These calculated values have been blurred a little, so none is exact.

For the B dopant occupying Si site 1 in plane 1 of an amorphous Co0.50Si0.50 contact to Si (3 Co and 2 Si nearest neighbors, sample 1), the ΔSBH for electrons at the approximate HSE06 + spin-orbit coupling level of theory is about -0.15 eV.
With the approximate HSE06 functional, the interfacial segregation energy (Si bulk reference) for the Si0.75Ge0.25/Si(001) heterostructure with an interfacial Ge or Si atom replaced by C (1.69×10¹⁴ per cm²) (remark: the alloy is an ordered stand-in) works out to -0.06 eV.
Method: approximate HSE06; property: E_CBM - E(4+/3+); structure: F incorporated on the O sublattice neighboring an interstitial N atom in monoclinic hafnium oxide (P21/c, #14) (remark: F_O–N_i can rearrange into a lower defect); value: 4.52 eV.
Using approximate r2SCAN+rVV10 with HSE06 band edges, we find that the Schottky barrier height for holes for Rb2S(111) covered by TaSb2(10-1) (remark: this method failed a lab check: a barrier's change between two metals on one substrate) is 1.5 eV.
If you need the E_CBM - E(2−/3−) for Ti incorporated on the Hf sublattice neighboring an interstitial H atom in zircon-type hafnium silicate, approximate HSE06 gives about 0.34 eV.
Next is Ge incorporated on the Al sublattice neighboring N incorporated on the O sublattice in α-alumina (R-3c, #167) (remark: Ge_Al–N_O(+4) may not be converged), where approximate HSE06 puts the metastable E(4+/3+) - E_VBM at about -0.08 eV.
The approximate r2SCAN segregation energy at the most favorable site for C in W at 700 K is about -3.40 eV.
The Schottky barrier height for electrons that approximate r2SCAN+rVV10 with HSE06 band edges assigns to Sb2S3(100) covered by LaCu2(0001) (remark: this method failed a lab check: a barrier's change between two metals on one substrate) is 0.46 eV.
With exchange and correlation described by approximate r2SCAN with HSE06 band edges, the Schottky barrier height for holes for a TiSi2 contact to 4H-SiC(0001) (remark: this method failed its lab check) is about 1.7 eV.
Within approximate r2SCAN+rVV10 with HSE06 band edges, the valence band step from La2SiO5 to CaMgC2O6 for a film of CaMgC2O6(10-14) on La2SiO5(10-1) comes to about -0.1 eV.
Here the Schottky barrier height for electrons for InSb(100) covered by monoclinic MoO2(010) (remark: this method failed a lab check: a barrier's change between two metals on one substrate) is given by approximate r2SCAN+rVV10 with HSE06 band edges as 0.1 eV.
Approximate r2SCAN+rVV10 with HSE06 band edges puts the valence band step from ZrO2 to LiNbO3 for a film of LiNbO3(11-20) on monoclinic ZrO2(110) at about -0.49 eV.
With approximate HSE06, the total energy with the impurity replacing Ga in the first atomic layer of GaN minus that with it at the main interface site for Mg substituting for Al or Ga at the AlN/GaN(0001) interface (2.85×10¹⁴ per cm²) is 0.0 eV.
For the AlP0.8125As0.1875/Al0.0625Ga0.9375P0.875Sb0.125 heterojunction on a (001) GaAs substrate, the conduction band step from AlAs0.1875P0.8125 to Al0.0625Ga0.9375P0.875Sb0.125 at the approximate HSE06 + spin-orbit coupling level of theory is about 0.13 eV.
At the approximate PBE0 level, the E(2+/0) - E_VBM for Al incorporated on the Zn sublattice neighboring an interstitial H atom in IGZO (P2/m, #10, an ordered alloy) (remark: at or just beyond a band edge in HSE06) is about 3.6 eV.
